Compound	Method	Unrelaxed work of separation W_sep [J m-2]
graphite–monolayer MoS2 interface	ML-r2SCAN+rVV10	0.34
HfN (100)–monolayer SnS2 interface	ML-r2SCAN+rVV10	3.77
Zn (10-10)–monolayer MoS2 interface	ML-r2SCAN+rVV10	0.43
Pt (100)–monolayer ZrNCl interface	ML-r2SCAN+rVV10	0.44
Ga (010)–monolayer PdS2 interface	ML-r2SCAN+rVV10	1.29
monolayer phosphorene on CoSi2(110)	ML-r2SCAN+rVV10	1.93
Ta (100)–monolayer PbI2 interface	ML-r2SCAN+rVV10	2.47
Bi (01-12)–monolayer MoSe2 interface	ML-r2SCAN+rVV10	0.36
ZrC (100)–monolayer BiOCl interface	ML-r2SCAN+rVV10	0.39
Ti3C2Cl2–monolayer BiOI interface	ML-r2SCAN+rVV10	0.22
monolayer GaSe on Ni(111)	ML-r2SCAN+rVV10	0.93
monolayer MoSSe (S side down) on Zr(0001)	ML-r2SCAN+rVV10	3.19